| Compound | Method | Remark | Density [g/cm³] |
|---|---|---|---|
| amorphous Si$_{0.77}$B$_{0.16}$Hf$_{0.07}$O$_{0.591}$N$_{0.886}$ | ML-r²SCAN+rVV10 | a learned potential made the glass | 3.22 |
| amorphous Ni$_{89}$Zr$_{5}$B$_{6}$ | ML-r2SCAN | a learned potential made the glass | 8.75 |
| amorphous Zn$_{0.49}$W$_{0.44}$Al$_{0.07}$O$_{1.322}$N$_{0.395}$ | ML-r²SCAN+rVV10 | a learned potential made the glass | 6.22 |
| amorphous Zr$_{52}$B$_{33}$N$_{15}$ | ML-r2SCAN | a learned potential made the glass | 6.06 |
| amorphous Mo$_{61}$Cu$_{39}$ | ML-r2SCAN | a learned potential made the glass | 9.68 |
| amorphous 29Al$_{2}$O$_{3}$·38.7HfO$_{2}$·32.3SiO$_{2}$ | ML-r²SCAN+rVV10 | a learned potential made the glass | 5.04 |
| amorphous Ga56Sn35Si9 oxide | ML-r²SCAN+rVV10 | a learned potential made the glass | 5.54 |
| amorphous 62.1SnO$_{2}$·13.8Ga$_{2}$O$_{3}$·12.4Y$_{2}$O$_{3}$·11.7In$_{2}$O$_{3}$ | ML-r²SCAN+rVV10 | a learned potential made the glass | 6.20 |